Machine-learning estimates, not calculations

Within ML-estimated r²SCAN+rVV10, a cubic gallium arsenide (111)B/tetragonal barium tritelluride (100) junction is found to have a work of separation of 0.7 J m⁻². F-43m NiMnSb(111) on P-3m1 HfS2(0001) was studied in ML-estimated r²SCAN+rVV10 (remark: this method failed a lab check: work of separation), where its work of separation equals 1.3 J m⁻². Within ML-estimated r²SCAN+rVV10, C2/m As2Te3(100) on Pnma BaBr2(001) is found to have a work of separation of 0.2 J m⁻². P-3m1 TiS2(0001) on 4H SiC(0001)A was studied in ML-estimated r²SCAN+rVV10, where its work of separation equals 2.1 J m⁻². Within ML-estimated r²SCAN+rVV10, an orthorhombic ZrPtGe(001)/tetragonal dysprosium oxytelluride (101) junction (remark: this method failed a lab check: work of separation) is found to have a work of separation of 1.7 J m⁻². Within ML-estimated r²SCAN+rVV10, a rhombohedral KTbS2(10-14)/tetragonal bismuth oxyselenide (103) junction is found to have a work of separation of 0.8 J m⁻². a FeB-type zirconium monogermanide (010)/titanium disilicide (001) (Cmcm) junction was studied in ML-estimated r²SCAN+rVV10, where its work of separation equals 2.5 J m⁻². a tetragonal Nb3Si2(100)/monoclinic indium niobate (11-1) junction was studied in ML-estimated r²SCAN+rVV10 (remark: this method failed a lab check: work of separation), where its work of separation equals 2.6 J m⁻².